# A fitted model's guesses for known or invented materials (not first-principles results)

| compound | symmetry | theory | elastic constant C12 [GPa] |
|---|---|---|---|
| RhFeO3 | Pna21 | ML-r²SCAN+U | 166 |
| CaMgCoP2 | I-4m2 | ML-DFT (r2SCAN) | 36 |
| GaY4Sb | C2/c | ML-DFT (r2SCAN) | 35 |
| CrNbAs2 | P-3m1 | ML-DFT (r2SCAN) | 79 |
| Mg5Nb5Fe2Si5Ru3 | P4/mmm | ML-DFT (r2SCAN) | 91 |
| Sr4La2YZn8 | R3m | ML-DFT (r2SCAN) | 25 |
| LaNbSi2 | Pbam | ML-DFT (r2SCAN) | 72 |
| AuCa2LiN2 | C2/c | ML-DFT (r2SCAN) | 44 |
| SnZn2AgNi | I-4m2 | ML-DFT (r2SCAN) | 84 |
| Li3SbTe4 | Pmn21 | ML-r²SCAN+rVV10 | 19 |
| Cu2BaS4 | P42/mnm | ML-DFT (r2SCAN) | 44 |
| Zr2PtCu | Amm2 | ML-DFT (r2SCAN) | 143 |
| SnHfS4 | P2/m | ML-r²SCAN+rVV10 | 35 |
| W2Mo2Ti3Ta | P3m1 | ML-DFT (r2SCAN) | 167 |
| Si3Sc3Se8 | R-3m | ML-DFT (r2SCAN) | 34 |
| N8H8SrFeGe6 | I41/a | ML-r²SCAN+rVV10 | 36 |